ML estimates for real and hypothetical materials (not first-principles results).

the Mo$_2$CaO$_4$(001) surface (Pmmn) (from the bulk band edges) was studied in ML-HSE06, where its ionisation energy equals 4.35 eV.